Calculated results with some random noise added

* ferroelectric orthorhombic HfO2, Zr_Hf substitution beside Si substituting for Hf: approximate HSE06 charge-conserving binding energy for Si_Hf(-1) + Zr_Hf(0) → Si_Hf–Zr_Hf(-1) 0.11 eV